Estimated by a model fitted to DFT

According to estimated HSE06, F replacing an O atom paired with Nb substituting for La in hexagonal La2O3 (remark: shallow levels aren't counted) has a ε(+1/0) above the valence band maximum of 4.77 eV.

According to estimated HSE06, the first-neighbour pair formed by Y occupying one Ga site and the Ga vacancy in zinc-blende GaAs has a pair binding energy (Y_Ga(0) + v_Ga(0) → Y_Ga–v_Ga(0)) of 0.38 eV.

At the ML-estimated HSE06 level, a complex of a Fe atom occupying an Al site and an O_i interstitial in wurtzite AlN (space group P63mc) shows a binding energy (positive if they attract) (Fermi level at mid-gap) of 0.3 eV.

According to ML-estimated HSE06, substitutional Te on the Ge sublattice next to an O interstitial in germanium has a binding energy when E_F lies at the conduction band's bottom of 0.11 eV.

At the ML-estimated r2SCAN level, diffusing Cd interstitials in the +2 charge state in quartz-type GeO2 shows a migration barrier of 0.29 eV.

According to ML-estimated HSE06, C on O's site next to interstitial Be in monoclinic HfO2 has a reaction energy gain for C_O(0) + Be_i(+2) → C_O–Be_i(+2) of 1.3 eV.

At the surrogate HSE06 level, beryllium on the zirconium site next to an yttrium atom occupying a zirconium site in monoclinic ZrO2 shows a defect-pair binding energy for Be_Zr(-2) + Y_Zr(-1) → Be_Zr–Y_Zr(-3) of -0.05 eV.

At the surrogate HSE06 level, Ag on Si's site next to a vacancy of Hf in hafnon (HfSiO4) (remark: shallow levels aren't counted) shows a transition level below conduction band (-1/-3) of 4.99 eV.

According to ML-estimated HSE06, the first-neighbour pair formed by one H atom in an interstitial position and an extra Li atom between lattice sites in c-Si has a pair binding energy at total charge 0 of 1.09 eV.

At the ML-predicted HSE06 level, Ag in place of one Ge atom paired with Sn in place of one Ge atom in zinc-blende SiGe (an ordered alloy) shows an energy lowering upon pairing, Ag_Ge(+1) + Sn_Ge(0) → Ag_Ge–Sn_Ge(+1) of 0.11 eV.

At the ML-estimated HSE06 level, the F_N-La_Ga pair in hexagonal GaN shows a binding energy of the 0 complex of 1.1 eV.

At the estimated r2SCAN level, Zr in interstitial configuration [+1] in Si3N4 (β-phase) shows an activation energy for migration of 1 eV.

According to estimated r2SCAN, cobalt migration by the interstitial mechanism in SiC (space group F-43m) (3C, charge +2) has a rate-limiting migration barrier of 2.52 eV.

At the ML-predicted HSE06 level, germanium in place of one gallium atom next to selenium replacing an oxygen atom in β-Ga2O3 shows an association energy for Ge_Ga(+1) + Se_O(+2) → Ge_Ga–Se_O(+3) of -0.97 eV.

According to surrogate HSE06, one Ni atom in an interstitial position with O at an interstitial site as its nearest neighbour in fluorite CaF2 has a binding energy, neutral complex from neutral partners of 2.72 eV.

At the ML-estimated HSE06 level, a single Li atom replacing Zr with substitutional Si on the Hf site as its nearest neighbour in HfZrO4 (space group Pc) (an ordered alloy) (remark: shallow levels aren't counted) shows a ε(0/-1) − E_V of 1.22 eV.

At the surrogate HSE06 level, an interstitial N atom as a nearest neighbour of substitutional Fe on the Al site in α-Al2O3 shows a binding energy (positive if they attract) (between neutral defects) of 0.78 eV.

At the estimated HSE06 level, the 0 state of interstitial Mn in zinc-blende ZnSe shows a migration barrier of 0.47 eV.

According to ML-predicted r2SCAN, O-site Se with an adjacent O vacancy in the 0 charge state in rock-salt MgO has a migration energy of 4.88 eV.

At the ML-HSE06 level, one Li atom in an interstitial position next to H at an interstitial site in C (space group Fd-3m) (remark: shallow levels aren't counted) shows a transition level below conduction band (+1/0) of 3.44 eV.

According to ML-HSE06, a Be atom occupying a Mo site next to La in place of one Mo atom in 2H-MoS2 (space group P63/mmc) has a binding energy (positive if they attract) (Be_Mo(-1) + La_Mo(-1) → Be_Mo–La_Mo(-2)) of 0.99 eV.

According to ML-estimated HSE06, interstitial F next to interstitial F in wurtzite ZnO has a charge-neutral pair binding energy of 1.67 eV.

At the ML-HSE06 level, a nearest-neighbor pair of an O_In substitution and substitutional carbon on the oxygen sublattice in bixbyite In2O3 shows a pair binding energy for a Fermi level at mid-gap of 3.8 eV.

At the ML-estimated r2SCAN level, migration of interstitial iron in ZrSiO4 (space group I41/amd) (zircon-type, charge +2) shows a migration energy of 0.61 eV.